Surrogate-model predictions for known or invented materials.

ZrSr2O4 [P42/ncm] by ML-r2SCAN, without spin-orbit coupling, over all directions => average electron effective mass 0.67 m_e